Output of a DFT surrogate for known or invented materials.

Formula & Symmetry & Theory & Zero-point energy [meV/atom] \\
\hline
ordered Hg$_{0.75}$Cd$_{0.25}$Se & I-42m, no. 121 & ML-r²SCAN+rVV10 & 19.5 \\
Hf$_2$C & Fd-3m, no. 227 & ML-r2SCAN meta-GGA & 53.4 \\
BaPo2O4 & Pnma & ML-r2SCAN meta-GGA & 45.2 \\
GeSb$_4$Te$_6$S & P-3m1, no. 164 & ML-r²SCAN+rVV10 & 18.1 \\
LiLuP4O12 & C2/c & ML-r2SCAN meta-GGA & 98 \\
Mg3CdAs4H4O12 & R-3 & ML-r2SCAN meta-GGA & 103 \\
GaCu$_{14}$Ni$_{17}$ & Pm-3m, no. 221 & ML-r2SCAN meta-GGA & 36.0 \\
LiBa$_3$SbO$_6$ & R-3c, no. 167 & ML-r2SCAN meta-GGA & 49.9 \\
Cs$_2$RbBiCl$_6$ & P2$_1$/c, no. 14 & ML-r²SCAN+rVV10 & 18.5 \\
MgPb(AsO$_4$)$_2$ & C2/m, no. 12 & ML-r2SCAN meta-GGA & 74.0 \\
Ca$_2$NbN$_3$ & C2/c, no. 15 & ML-r2SCAN meta-GGA & 64.5 \\
Li2UCl6 & C2/m & ML-r²SCAN+U & 29.5 \\